At the ML-r²SCAN+rVV10 level, amorphous W44Zn32Ga24 oxide (remark: a learned potential made the glass) shows a density (d) of 5.65 g cm⁻³. According to ML-r2SCAN, CsBeVS3 (space group R3m) (at 300 K) has a lattice thermal conductivity κ_l in the absence of isotopic disorder of 3.9 W m⁻¹ K⁻¹. According to ML-HSE06 with spin-orbit coupling where it matters, over all directions, AlPa3O9 (space group C2/c, no. 15) has a CBM effective mass of 13.0 m_0. At the ML-HSE06 level, a-S-Ge-Si-Se (25 at.% Ge, 11 at.% Si and 7 at.% Se, balance S) (remark: a learned potential made the glass) shows an estimated bandgap without tail states of 2.90 eV.